A fitted model's guesses for real and hypothetical materials

When BaY2Rh9 [No. 166] is calculated with ML-r2SCAN meta-GGA, the ε_2 at 0.75 eV excluding the intraband (Drude) term is 65.

We ran ML-r²SCAN+rVV10 on LaScAl2Sb4 [P-1] and found that its 11 component of the elastic stiffness tensor in Voigt notation is 95 GPa.

We ran ML-r2SCAN meta-GGA on Mg3Rh2Pd [No. 123] and found that its ε_2 at 1.5 eV excluding the intraband (Drude) term is 17.

When a Te-on-P substitution in Na3BP2 [No. 14] (Δμ at the growth limit of lowest defect ΔH_f) is calculated with ML-r²SCAN with HSE06 band edges (remark: further charges may be stable), the formation energy (charge +1, Fermi level at VBM) is 0.7 eV.

When BaTcO4 [No. 63] is calculated with ML-r2SCAN meta-GGA, the density of states at the Fermi level is 0.43 per eV per atom.

We ran ML-r2SCAN meta-GGA on Zn2ScTaO6 [R3] and found that its maximum k_t² is 3.0 %.

We ran ML-r2SCAN meta-GGA on Ti2VC2 [No. 63] (remark: probably metallic, and in good metals electrons carry most of the heat) and found that its theoretical minimum κ_L is 2.2 W/m·K.

We ran ML-r2SCAN meta-GGA on Si3PdGa4 [No. 146] and found that its √⟨v_F²⟩ is 5.9 ×10⁵ m/s.

When LiCu2ScB2S6 [No. 176] is calculated with ML-HSE06 hybrid DFT, the density is 2.8 g/cm^3.

When BeGa15Ag3SbRh [No. 5] is calculated with ML-r2SCAN meta-GGA, the optical reflectivity R at 650 nm is 74 %.

We ran ML-r²SCAN with HSE06 band edges on an Al-on-Zn substitution in ZnBe3Se4 [No. 215] (Δμ at the growth limit of lowest defect ΔH_f) (remark: further charges may be stable) and found that its formation energy (charge 0, Fermi level at VBM) is 1.8 eV.

When RbAgC2 [No. 123] is calculated with ML-r2SCAN meta-GGA, the total intensity of the IR-active modes is 306 km/mol.

We ran ML-r²SCAN+rVV10 on Nb2Se9 [No. 15] and found that its DOS effective mass m*_DOS (holes) is 5 mₑ.

We ran ML-r2SCAN meta-GGA on SrPd2Ga2 [No. 70] and found that its unscreened Drude ħω_p is 3.4 eV.

We ran ML-r2SCAN meta-GGA on Ni2Pt5Ge [P63mc] and found that its energy advantage of parallel spin alignment over the best alternative arrangement is -3 meV per magnetic atom.

We ran ML-r²SCAN+rVV10 shifted to the HSE06 gap on Li2KSb [P63/mmc] and found that its Δn (long-wavelength limit) is 0.08.

We ran ML-r2SCAN meta-GGA on Rh2In3Ge [No. 8] and found that its ⟨ε_2^inter⟩ (800–2500 nm) is 34.

We ran ML-r²SCAN shifted to the HSE06 gap on LiPr4AgO8 [No. 65] and found that its Δn (long-wavelength limit) is 0.22.

We ran ML-r2SCAN meta-GGA on Zr3Zn3C [No. 227] and found that its zero-point energy correction is 39 meV per atom.

We ran ML-r²SCAN + SOC on TmScS3 [No. 161] and found that its coefficient α of the linear-in-k spin splitting in the conduction band is 0.159 eV Å.

When CdAl2SiAs4 [No. 1] is calculated with ML-r2SCAN meta-GGA, the energy distance from the lowest conduction band to the next is 0.1 eV.

We ran ML-r2SCAN meta-GGA on CdBeS2 [I-42d] and found that its vibrational part of the static dielectric constant is 3.5.

We ran ML-r²SCAN shifted to the HSE06 gap on CdFeO(BO3) [No. 37] and found that its n(0) is 1.9.

We ran ML-r²SCAN+rVV10 shifted to the HSE06 gap on C13H12ClSbO2 [No. 2] and found that its Δn (long-wavelength limit) is 0.19.